Machine-learning estimates, not calculations

Q: What does ML-DFT-HSE06 give for a defect pair of the H interstitial and the N interstitial in wurtzite ZnO (P6$_3$mc, #186)?
A: The binding energy (positive means attraction) for H$_\text{i}^{•}$ + N$_\text{i}^{•}$ ⇌ (H$_\text{i}$–N$_\text{i}$)$^{••}$ is -0.03 eV.

Task: estimate the ML-estimated DFT-HSE06 result for a defect pair of a Mg-for-Al substitution and an Y-for-Al substitution in θ-Al$_2$O$_3$.
Answer: binding energy (positive means attraction) for Mg$_\text{Al}^{×}$ + Y$_\text{Al}^{×}$ ⇌ (Mg$_\text{Al}$–Y$_\text{Al}$)$^{×}$ 0.37 eV

Task: estimate the ML-DFT-HSE06 result for a defect pair of a C-for-O substitution and the Na interstitial in monoclinic ZrO$_2$ (P2$_1$/c, #14).
Answer: binding energy (positive means attraction) for C$_\text{O}^{••••••}$ + Na$_\text{i}^{•}$ ⇌ (C$_\text{O}$–Na$_\text{i}$)$^{•••••••}$ -0.64 eV

Task: estimate the ML-DFT-HSE06 result for a defect pair of a Sr-for-Ga substitution and a Te-for-As substitution in zinc blende GaAs (F$\bar{4}$3m, #216).
Answer: binding energy (positive means attraction) for Fermi energy at mid-gap 0.43 eV

Task: estimate the ML-predicted DFT-HSE06 result for a defect pair of a B-for-Zn substitution and a Ta-for-Ga substitution in monoclinic InGaZnO$_4$ (P2/m, #10) (chemically ordered alloy).
Answer: binding energy (positive means attraction) for B$_\text{Zn}^{•}$ + Ta$_\text{Ga}^{••}$ ⇌ (B$_\text{Zn}$–Ta$_\text{Ga}$)$^{•••}$ -0.27 eV

Task: estimate the ML-predicted DFT-HSE06 result for Nb on Hf's site next to interstitial F in HfSiO4 (I41/amd).
Answer: binding energy (positive means attraction) for Nb$_\text{Hf}^{•}$ + F$_\text{i}^{•}$ ⇌ (Nb$_\text{Hf}$–F$_\text{i}$)$^{••}$ -0.45 eV

Task: estimate the surrogate DFT-HSE06 result for a defect pair of the Li interstitial and the N interstitial in monoclinic HfO$_2$ (P2$_1$/c, #14).
Answer: binding energy (positive means attraction) for Fermi level at the host's own trapped hole's level -0.15 eV

Task: estimate the ML-predicted DFT-HSE06 result for a defect pair of a Ga-for-Si substitution and the Mn interstitial in zinc blende Si$_{0.5}$Ge$_{0.5}$ (chemically ordered alloy).
Answer: binding energy (positive means attraction) for Ga$_\text{Si}$′ + Mn$_\text{i}^{•}$ ⇌ (Ga$_\text{Si}$–Mn$_\text{i}$)$^{×}$ 0.51 eV

Q: What does estimated DFT-HSE06 give for a defect pair of a Ge-for-Si substitution and the Co interstitial in β-SiC?
A: The binding energy (positive means attraction) for Ge$_\text{Si}^{×}$ + Co$_\text{i}^{•}$ ⇌ (Ge$_\text{Si}$–Co$_\text{i}$)$^{•}$ is -0.05 eV.

Task: estimate the ML-DFT-HSE06 result for a defect pair of substitutional B and the F interstitial in Ge-I.
Answer: binding energy (positive means attraction) for B$_\text{Ge}$′ + F$_\text{i}^{•}$ ⇌ (B$_\text{Ge}$–F$_\text{i}$)$^{×}$ 0.72 eV

Q: What does surrogate DFT-HSE06 give for a defect pair of a Nb-for-Ge substitution and the Cu interstitial in α-quartz GeO$_2$ (P3$_1$21, #152)?
A: The binding energy (positive means attraction) for Nb$_\text{Ge}^{•}$ + Cu$_\text{i}^{•}$ ⇌ (Nb$_\text{Ge}$–Cu$_\text{i}$)$^{••}$ is -0.49 eV.

Task: estimate the ML-DFT-HSE06 result for a defect pair of a C-for-Hf substitution and a La-for-Zr substitution in monoclinic ordered Hf$_{0.5}$Zr$_{0.5}$O$_2$ (Pc, #7) (chemically ordered alloy).
Answer: binding energy (positive means attraction) for neutral pair from neutral constituents 1.39 eV